Estimates, from a fitted model

Columns: ML-estimated band gap [eV]; ML-estimated energy of formation [eV/atom]; ML-estimated thermal conductivity κ [W/(m K)]; ML-estimated T_m [K]
Ho2Sr2SiO7: 6.0, -3.62, 1.92, 2215
AgScSrS3: 2.3, -1.76, 1.30, 1509
BiBaBrO2: 3.5, -2.12, 1.14, 1325
Ge0.67Sn0.33O2: 4.1, -1.96, 28.9, 1662
Cd4OTe3: 1.0, -0.63, 1.40, 1150
Na2In1.92Ga0.08SiS6: 3.3, -1.02, 1.23, 1055
GaSm3S6: 2.7, -2.01, 1.42, 1626
Cd2Cs2O3: 2.5, -1.32, 1.25, 1079
Zr0.4Sn0.6O2: 4.5, -2.71, 20.7, 2298
NbKS3: 1.2, -1.22, 1.13, 1162
Co0.27Ni0.73TiO3: 2.3, -2.48, 3.36, 1777
K1.8Rb0.2ZnTe2: 2.8, -1.00, 0.84, 1024
ZnYCsO3: 4.5, -2.64, 2.00, 1684
sodium antimonite: 2.8, -1.68, 2.82, 951
GaSb0.84As0.16: 0.64, -0.24, 10.0, 1009
Nd3CuO5: 3.0, -3.16, 2.44, 2032
SrCsBO3: 5.4, -2.82, 1.35, 1419
Li2SiTe3: 1.8, -0.65, 2.03, 834
Cs0.12K1.88TeS3 (P21/c): 2.2, -0.83, 0.77, 721
BaBiTe2.96Se0.04: 0.33, -0.89, 0.56, 1161
Cl11Ta3TlV (Pnma): 1.2, -1.45, 1.42, 927
ZrBr0.2NCl0.8: 2.7, -2.05, 5.7, 1572
SnAg2CdSe4: 1.1, -0.38, 0.80, 1084
ReC5ClO5: 3.2, -0.63, 4.10, 656